Machine-learning estimates, not calculations

1. Ta<sub>5</sub>N<sub>6</sub>(0001)/Na<sub>2</sub>Te(111) interface: ML-estimated r²SCAN+rVV10 (remark: this method failed a lab check: work of separation) ideal work of separation 1.75 J m⁻²
2. Fddd Ag2SO4(001) on I-42d CuInSe2(103): ML-estimated r²SCAN+rVV10 ideal work of separation 0.92 J m⁻²
3. KHoS<sub>2</sub>(10-14)/KPrO<sub>2</sub>(10-14) interface: ML-estimated r²SCAN+rVV10 ideal work of separation 0.81 J m⁻²
4. Pm-3m TaIr3(111) on Fd-3m Si(100): ML-estimated r²SCAN+rVV10 (remark: this method failed a lab check: work of separation) ideal work of separation 3.65 J m⁻²
5. PdAs<sub>2</sub>(111)/Sb<sub>2</sub>Te<sub>3</sub>(0001) interface: ML-estimated r²SCAN+rVV10 (remark: this method failed a lab check: work of separation) ideal work of separation 0.86 J m⁻²
6. P6/mmm NbAu2(11-20) on Pm-3m LaMg(110): ML-estimated r²SCAN+rVV10 ideal work of separation 3.12 J m⁻²
7. NiAl(110)/Bi<sub>2</sub>Al<sub>4</sub>O<sub>9</sub>(010) interface: ML-estimated r²SCAN+rVV10 (remark: this method failed a lab check: work of separation) ideal work of separation 0.8 J m⁻²
8. LaCuOSe(102)/RbF(100) interface: ML-estimated r²SCAN+rVV10 ideal work of separation 0.55 J m⁻²
9. Pm-3m YZn(110) on P6/mmm BaAg5(11-21): ML-estimated r²SCAN+rVV10 ideal work of separation 1.85 J m⁻²
10. Ti<sub>3</sub>InN(100)/RuGa<sub>2</sub>(111) interface: ML-estimated r²SCAN+rVV10 (remark: this method failed a lab check: work of separation) ideal work of separation 2.65 J m⁻²
11. Pmmn Cu3Al(100) on Pm-3m SrTl(111): ML-estimated r²SCAN+rVV10 ideal work of separation 1.79 J m⁻²
12. P63/mmc NiSb(10-11) on P63/mmc Ti(10-10): ML-estimated r²SCAN+rVV10 ideal work of separation 3.93 J m⁻²
13. InP(110)/Nd<sub>2</sub>O<sub>2</sub>Te(103) interface: ML-estimated r²SCAN+rVV10 ideal work of separation 0.67 J m⁻²
14. NiSi(001)/Co<sub>2</sub>MnGe(100) interface: ML-estimated r²SCAN+rVV10 ideal work of separation 4.21 J m⁻²
15. AuZn(100)/Mo(111) interface: ML-estimated r²SCAN+rVV10 ideal work of separation 3.66 J m⁻²
16. VIr<sub>3</sub>(110)/NdAlO<sub>3</sub>(10-14) interface: ML-estimated r²SCAN+rVV10 (remark: this method failed a lab check: work of separation) ideal work of separation 2.34 J m⁻²